Crystal, Symmetry, System, Functional, Defect formation energy [eV]
monoclinic Ba2Mo5Se9, P21, "neutral Ba vacancy defect, Ba-rich regime", ML-r²SCAN, 5.01